Estimates, from a fitted model

Columns: ML-estimated fundamental band gap [electron volts]; ML-estimated thermal conductivity [W/(cm K)]; ML-estimated point of fusion [K]; ML-estimated highest optical phonon frequency [cm⁻¹]; ML-estimated volume per atom [Å³]
K₂SeI₆ = 1.3, 0.00497, 660, 190, 39.9
Tl0.9Cs0.1Cl = 3.4, 0.00336, 640, 100, 31.3
Bi₂Ca₀.₀₃Cl₈Mg₂.₉₇S₂ (space group No. 12) = 2.9, 0.0073, 790, 390, 24.4
BiSe₀.₀₈S₀.₉₂I (space group No. 62) = 1.5, 0.0067, 810, 290, 30.1
CsGeCr3O7 = 2.7, 0.0293, 2000, 800, 12.98
CoIn₂Se₄ = 1.3, 0.0217, 1200, 250, 25.9
In₁.₀₁Cu₁.₀₈Se₁.₉₂ = 1.0, 0.056, 1200, 210, 24.2
Be3MnO2(TbO3)2 = 2.2, 0.0322, 1900, 890, 10.24